These calculated values have been blurred a little, so none is exact.

Property: migration barrier (along [0 1 0]); system: interstitial molybdenum diffusion in monoclinic Al2O3 (aluminium oxide) (C2/m, θ-phase, charge state +2, unpaired electrons: 2); approximate r²SCAN value: about 1.08 eV.
Next is Sr in Cu at 700 K, where approximate r²SCAN puts the free energy of segregation to grain boundaries at -2.14 eV.
Note that the approximate r²SCAN top of the highest hop in which the guest moves for diffusion of the Zn_Mo-V_Mo complex in cubic Mo (molybdenum) (Im-3m, bcc) is 0.2 eV.
With exchange and correlation described by approximate r²SCAN, the segregation energy (from the interior of In0.5Ga0.5P) for Cd substituting for Al, Ga or In at the In0.5Al0.5P/In0.5Ga0.5P(001) interface (at a coverage of 1.55 × 10¹⁴ atoms cm⁻²) is 0.10 eV.
The approximate HSE value of the metastable transition level below conduction band (-1/-2) for Mg on Ti's site in anatase TiO2 (I41/amd) is about 2.78 eV.
Next is interstitial bromine diffusion in cubic BN (boron nitride) (F-43m, zinc-blende, charge state +1), where approximate r²SCAN puts the migration barrier (in all three dimensions) at about 6.00 eV.
With exchange and correlation described by approximate r2SCAN+rVV10 with HSE06 band edges, the electron barrier from the lower sheet into the upper for HfSe3/BiITe bilayer is 0.46 eV.
Note that the approximate r2SCAN (VASP, relaxed, force limit: 0.045) segregation energy from the bulk for the phosphorus impurity in a cavity of the amorphous Ni0.50Si0.50 overlayer at its contact with the silicon substrate (site 2, neighbouring 1 Ni and 6 Si, sample 3) is about -0.2 eV.
The entry for diffusion of the Zr_Sc-V_Sc complex in cubic Sc2O3 (scandium(III) oxide) (Ia-3, bixbyite, charge state -2) records the approximate r²SCAN top of the highest hop in which the guest moves as about 2.50 eV.
The metastable transition level above valence band (+1/0) for silicon-site hafnium complexed with silicon-site phosphorus in low quartz (silicon(IV) oxide), according to approximate r²SCAN, is about 5.40 eV.
Modelling a Σ27(115) grain boundary in Co with substitutional B at the tight site with approximate r2SCAN (VASP, grain ang: 13.5, mesh ang: 32, relaxed ang: 9), one finds that the segregation energy per defect is about -1.72 eV.
Applied to silicon-site magnesium complexed with an oxygen interstitial in β-trisilicon tetranitride (P6_3/m) (remark: the host may rearrange around Mg_Si–O_i(-4); Mg_Si–O_i(-4) may not be converged; Mg_Si–O_i can rearrange into a lower defect), approximate r²SCAN gives the transition level above valence band (-2/-4) as 2.5 eV.
What does approximate HSE give for the binding energy (positive if they attract) (between neutral defects) of oxygen-site fluorine complexed with the oxygen vacancy in o-hafnium dioxide (Pca2_1)? 0.3 eV.
